Surrogate-model predictions

Task: estimate the surrogate HSE06 result for Lu at a site normally held by Be paired with the P_Be substitutional defect at nearest-neighbour distance in wurtzite BeO (P63mc).
Answer: equilibrium binding energy at the conduction band's bottom 1.51 eV

Q: What does surrogate HSE06 give for a complex of B on the Ga site and Ni on the In site in In0.5Ga0.5As, with In and Ga in alternate (001) planes (the real alloy is mostly random)?
A: The binding energy at E_F = the valence band's top is -0.05 eV.